Rough figures, taken from calculations and perturbed at random

| Compound | Symmetry | System | Functional | Remark | Result |
|---|---|---|---|---|---|
| h-boron nitride | P6₃/mmc | C_N-V_B pair | approximate hybrid DFT (HSE06) | C_N–v_B(+2) can rearrange into a lower defect; C_N–v_B can rearrange into a lower defect; v_B can rearrange into a lower defect | binding energy (positive if they attract) (Fermi level at the valence band's top) 7.39 eV |
| β-gallium sesquioxide | - | Al_Ga-Ge_Ga pair | approximate hybrid DFT (HSE06) | - | binding energy (positive if they attract) (between neutral defects) 0.21 eV |
| beta-trisilicon tetranitride | - | P_Si-Hᵢ pair | approximate hybrid DFT (HSE06) | some electrons of P_Si–H_i(-4) may be the host's own; P_Si–H_i(-4) may not be converged | transition level above valence band (-2/-4) 5.35 eV |
| tungsten(IV) sulfide (WS₂) | P6₃/mmc | migration of the Ge interstitial, bulk 2H, q=+2 | approximate DFT (r2SCAN) | r2SCAN's barrier changed by -0.18 eV from the smaller supercell to the larger, so it may not be converged in the cell's size | migration barrier (within the (0 0 1) plane) 1.03 eV |